According to ML-HSE06 with spin–orbit coupling, Hg0.4375Cd0.5625S/In0.875Al0.125As on In0.25Al0.75As(001) (remark: this method failed a lab check) has a valence band offset of Hg₀.₄₃₇₅Cd₀.₅₆₂₅S with respect to In₀.₈₇₅Al₀.₁₂₅As of -1.04 eV. At the ML-HSE06 with spin–orbit coupling level, the interface of AlAs with GaAs₁₋ₓPₓ (x = 0.25), coherently strained to (110)-oriented Al₀.₀₆₂₅Ga₀.₉₃₇₅As (remark: this method failed a lab check) shows a valence band offset of AlAs with respect to GaAs₀.₇₅P₀.₂₅ of -0.50 eV. According to ML-HSE06 with spin–orbit coupling, the interface of AlP with In₀.₁₂₅Al₀.₃₁₂₅Ga₀.₅₆₂₅Sb, coherently strained to (001)-oriented GaSb (remark: this method failed a lab check) has a valence band offset of AlP with respect to In₀.₁₂₅Al₀.₃₁₂₅Ga₀.₅₆₂₅Sb of -0.92 eV. According to ML-HSE06 with spin–orbit coupling, the interface of In₀.₅Al₀.₃₇₅Ga₀.₁₂₅As with InₓAl₁₋ₓSb (x = 0.1875), coherently strained to (001)-oriented InP (remark: this method failed a lab check) has a valence band offset of In₀.₅Al₀.₃₇₅Ga₀.₁₂₅As with respect to In₀.₁₈₇₅Al₀.₈₁₂₅Sb of -0.80 eV. According to ML-HSE06 with spin–orbit coupling, the interface of GaP₁₋ₓSbₓ (x = 0.625) with AlAs, coherently strained to (110)-oriented In₀.₄₈₆Ga₀.₅₁₄As (remark: this method failed a lab check) has a valence band offset of GaP₀.₃₇₅Sb₀.₆₂₅ with respect to AlAs of 0.90 eV. According to ML-HSE06 with spin–orbit coupling, the interface of CdSe with HgₓCd₁₋ₓS (x = 0.6875), coherently strained to (001)-oriented ZnTe (remark: this method failed a lab check) has a valence band offset of CdSe with respect to Hg₀.₆₈₇₅Cd₀.₃₁₂₅S of -0.08 eV. At the ML-HSE06 with spin–orbit coupling level, the interface of InP with GaAs₁₋ₓSbₓ (x = 0.4375), coherently strained to (001)-oriented InP (remark: this method failed a lab check) shows a valence band offset of InP with respect to GaAs₀.₅₆₂₅Sb₀.₄₃₇₅ of -0.79 eV. At the ML-HSE06 with spin–orbit coupling level, the interface of InAs₁₋ₓPₓ (x = 0.5) with MgSe, coherently strained to (001)-oriented InP (remark: this method failed a lab check) shows a valence band offset of InAs₀.₅P₀.₅ with respect to MgSe of 1.67 eV.